* SrSiF6 (strontium fluorosilicate) (R-3, #148): ML-r2SCAN effective mass of holes 14 m0
* amorphous Si93Fe7 oxide: an ML model of a learned potential mass density (ρ) 2.2 g/cm3
* CdAgLaP2 (P2/m, #10): ML-G0W0 with spin-orbit coupling predicted energy band gap 0.9 eV
* AuFe4Lu (Pm-3m, #221): ML-r2SCAN compression modulus 131 GPa
* amorphous Hf45Al24La18Y13 oxide: ML-r²SCAN+rVV10 (remark: a learned potential made the glass) mass density (ρ) 7.0 g/cm3
* orthorhombic TiGe2(010)/hexagonal GaN(0001)A interface: ML-r²SCAN+rVV10 (remark: this method failed a lab check) work of separation W_sep 2.7 J/m^2
* NH4FeCl3 (P1, #1): ML-HSE06 ε_inf 3.0
* non-crystalline CaCH (atomic ratio Ca:C:H = 55:23:22, 2.262 g/cc): ML-r²SCAN+rVV10 (remark: a learned potential made the glass) energy of formation -0.2 eV atom⁻¹
* Sr2Ho3Te6 (C2/m), (20-1) surface: ML-r2SCAN Ead of H using r²SCAN 0.1 eV
* non-crystalline Zn22Al16.9Sr6.9O54.2: ML-r²SCAN with HSE06's shift (remark: a learned potential made the glass; this method failed a lab check) predicted Tauc optical gap 3.4 eV
* ZrN(001)–Pd(111) interface: ML-r²SCAN+rVV10 (remark: this method failed a lab check) work of separation W_sep 3.6 J/m^2
* LaAl0.75In0.25O3/PbSnO3 on BaGeO3(001): an ML model of a dielectric-dependent hybrid+SOC (remark: this method failed a lab check) valence band offset Ev(LaAl0.75In0.25O3) − Ev(PbSnO3) -0.6 eV